Predictions of a model fitted to DFT for materials that may not exist:

titanium containing dissolved sulfur at 550 kelvin was studied in ML-DFT (r2SCAN), where its free energy of segregation to grain boundaries equals -0.5 eV. Ag2CaTe2 (P2/c) was studied in ML-r2SCAN+rVV10, where its formation energy equals -0.8 eV/atom. Within ML-r2SCAN+rVV10, bilayer NbTe4I (remark: this method failed a lab check) is found to have a work of separation of 0.28 J/m². Within ML-r2SCAN+rVV10 with HSE06 band edges, monoclinic La<sub>2</sub>Si<sub>2</sub>O<sub>7</sub> (011)/SiO<sub>2</sub> (001) (I-42d) is found to have a valence offset (film less substrate) of 1.7 eV. Within ML-hybrid DFT (HSE06), triclinic C<sub>13</sub>H<sub>21</sub>ClO<sub>4</sub> (P-1) is found to have an estimated band gap of 5.2 eV. C14H26MnO20S2 (P-1) was studied in ML-r2SCAN+U+rVV10, where its estimated band gap equals 2.3 eV. a-ZrO<sub>2</sub> covered by crystalline Hf<sub>3</sub>VC<sub>4</sub>, interfacial oxygen 4.5 nm⁻² was studied in ML-DFT (r2SCAN) (remark: a learned potential made the glass; this method failed a lab check), where its effective work function equals 3.5 eV. Within ML-DFT (r2SCAN), a dilute solid solution of gold in hexagonal Ru (P6<sub>3</sub>/mmc) is found to have a heat of solution from its element of 1.5 eV. The (001) face of orthorhombic Bi4 La5 Sb2 Te9 (Imma) was studied in ML-DFT (r2SCAN), where its work function equals 4.6 eV. Within ML-r2SCAN+rVV10 with HSE06 band edges, the V<sub>Ge</sub> defect in triclinic Al3 Cu2 Ga3 Ge4 Te4 (P-1) (at the chemical potential limit most favorable to the defect) (remark: further charges may be stable) is found to have a formation energy with Fermi level in mid gap of 1.8 eV. Within ML-r2SCAN+rVV10 with HSE06 band edges, the TiN (100)–ML WSi<sub>2</sub>N<sub>4</sub> interface (remark: this method failed a lab check) is found to have an electron barrier of 0.1 eV. The V<sub>Si</sub><sup>0</sup> defect in tetragonal Ga2 Si2 Y1 (I4/mmm) (Si-rich limit) was studied in ML-DFT (r2SCAN), where its formation energy equals -0.3 eV. Within ML-r2SCAN+rVV10, Pmmn CuTe(001) on Pm-3m SrTiO3(100) (remark: this method failed a lab check) is found to have a work of separation of 0.4 J/m². AlAs0.875Sb0.125/In0.75Ga0.25As0.3125P0.6875 on AlAs(001) was studied in ML-HSE06 + SOC (remark: this method failed a lab check), where its hole barrier from the first layer into the second equals -0.1 eV. a-Sc<sub>0.5</sub>Y<sub>0.5</sub>O<sub>1.09</sub>N<sub>0.27</sub> on InAs was studied in ML-r2SCAN with hybrid band edges (remark: a learned potential made the glass; this method failed a lab check), where its electron barrier equals 2.9 eV. Within ML-hybrid DFT (HSE06), Y4Cr5B4Ru5W2 (P4/mbm) is found to have an estimated band gap of 0.0 eV.